Estimated by a model fitted to DFT

crystal  theory  remark  interfacial work of separation [J/m²]
Zr$_{2}$Si(101) (I4/mcm) on top of YSi$_{2}$(11-20) (P6/mmm)  ML-predicted r²SCAN+rVV10  -  2.65
P42/nmc ZrO2(001) on P43212 ZnP2(001)  ML-predicted r²SCAN+rVV10  -  0.76
TiNb$_{3}$O$_{6}$(10-11) (R-3) on top of AlP(110) (F-43m)  ML-predicted r²SCAN+rVV10  -  1.29
Pbcn W2C(101) on Fm-3m YH2(111)  ML-predicted r²SCAN+rVV10  -  2.84
Pm-3m ThRh3(111) on R-3m Bi2Te3(0001)  ML-predicted r²SCAN+rVV10  this method failed a lab check: work of separation  1.8
HfTe$_{3}$(001) (P2$_{1}$/m) on top of Lu(10-10) (P6$_{3}$/mmc)  ML-predicted r²SCAN+rVV10  -  2.2
Gd$_{2}$BiO$_{2}$(103) (I4/mmm) on top of Te(10-10) (P3$_{1}$21)  ML-predicted r²SCAN+rVV10  this method failed a lab check: work of separation  0.71
La$_{4}$Ti$_{3}$O$_{12}$(0001) (R-3) on top of Ca$_{2}$SnO$_{4}$(010) (Pbam)  ML-predicted r²SCAN+rVV10  -  1.32
Cu(110) (Fm-3m) on top of VB(010) (Cmcm)  ML-predicted r²SCAN+rVV10  -  3.92
Pt(111) (Fm-3m) on top of ZrGe$_{2}$(001) (Cmcm)  ML-predicted r²SCAN+rVV10  -  3.83
Sn(100) (I4$_{1}$/amd) on top of CaHBr(001) (P4/nmm)  ML-predicted r²SCAN+rVV10  this method failed a lab check: work of separation  0.24
R-3m Pt3Te4(0001) on Cmcm TiSi2(021)  ML-predicted r²SCAN+rVV10  -  0.84
B-terminated ReB$_{2}$(0001) (rhenium diboride type) covered by TiN(001)  ML-predicted r²SCAN+rVV10  this method has passed no lab check, and failed one on pairs that react  1.91
SrMg$_{2}$N$_{2}$(0001) (P-3m1) on top of InSe(0001) (R3m)  ML-predicted r²SCAN+rVV10  -  0.44
NiB(111) (Cmcm) on top of PtSe$_{2}$(0001) (P-3m1)  ML-predicted r²SCAN+rVV10  -  0.73
Fddd TiSi2(010) on Pm-3m Ti3AlN(100)  ML-predicted r²SCAN+rVV10  -  2.75